| Crystal | Functional | Result |
|---|---|---|
| F-43m BAs(111)B on Pm-3m TlCl(110) | ML-r2SCAN+rVV10 with HSE06 band edges | valence band lineup (BAs measured from TlCl) 1.47 eV |
| cubic NaCl(110) on an orthorhombic Ca3SiO(100) substrate | ML-r2SCAN+rVV10 with HSE06 band edges | valence band lineup (NaCl measured from Ca3SiO) -5.85 eV |
| cubic LaAlO3(110) on an orthorhombic Ba2PdF6(111) substrate | ML-r2SCAN+rVV10 with HSE06 band edges | valence band lineup (LaAlO3 measured from Ba2PdF6) 0.75 eV |
| cubic Na2Se(111) on an orthorhombic Cs2P3(111) substrate | ML-r2SCAN+rVV10 with HSE06 band edges | valence band lineup (Na2Se measured from Cs2P3) -1.39 eV |
| orthorhombic GeS(100) on a cubic AlAs(110) substrate | ML-r2SCAN+rVV10 with HSE06 band edges | valence band lineup (GeS measured from AlAs) 0.12 eV |
| R-3c LaAlO3(01-12) on P4/nmm ThOS(001) | ML-r2SCAN+rVV10 with HSE06 band edges | valence band lineup (LaAlO3 measured from ThOS) -0.45 eV |
| corundum-type Cr2O3(0001) on a t-ZrO2(100) substrate | ML-r2SCAN+rVV10 with HSE06 band edges | valence band lineup (Cr2O3 measured from ZrO2) 1.04 eV |
| rhombohedral Ca2AsI(0001) on a cubic GaSb(110) substrate | ML-r2SCAN+rVV10 with HSE06 band edges | valence band lineup (Ca2AsI measured from GaSb) -0.76 eV |